| Crystal | Space group | System | Method | Remark | Result |
|---|---|---|---|---|---|
| monoclinic H1 La1 O6 Se2 | No. 9 | - | ML-r2SCAN+rVV10 | - | electron effective mass 4.4 electron masses |
| Ac3Al2AgRu3 | Immm | - | ML-r2SCAN meta-GGA | - | shear modulus 25.7 GPa |
| Sb | R-3m | dilute Zr solute | ML-r2SCAN+rVV10 | - | heat of solution from its element 0.27 eV |
| non-crystalline Al24.4B7.6P6.1O58.7N3.1 | - | - | ML-r2SCAN+rVV10 | a learned potential made the glass | Young's modulus 110 GPa |
| RbZr3O7 | C2/m | - | ML-HSE06, on the structure from r2SCAN | - | electronic permittivity 3.44 |
| tetragonal B3 Hf7 | No. 123 | - | ML-r2SCAN meta-GGA | - | formation energy -0.37 eV per atom |
| H-phase Ti2AlN(0001)/trigonal BaMg2P2(10-11) Schottky contact | - | - | ML-r2SCAN+rVV10 with HSE06 band edges | this method failed a lab check | electron barrier -0.04 eV |
| non-crystalline Hf-Ge-Mg-O (cation ratio Hf:Ge:Mg = 74:18:8) | - | - | ML-r2SCAN+rVV10 | a learned potential made the glass | Young's modulus 134 GPa |
| hexagonal Fe | No. 191 | dilute Co impurity | ML-r2SCAN meta-GGA | - | heat of solution from its element -0.02 eV |
| RuAl(110) on a PbWO4(101) (scheelite type) substrate | - | - | ML-r2SCAN+rVV10 with HSE06 band edges | - | electron barrier 1.83 eV |
| triclinic C18H12N2O2 | No. 2 | - | ML-r2SCAN+rVV10 | - | hole mass 5.6 m_e |
| Sc2SnO5 | P1 | - | ML-r2SCAN meta-GGA | without LO-TO splitting | highest zone-center phonon 717 cm⁻¹ |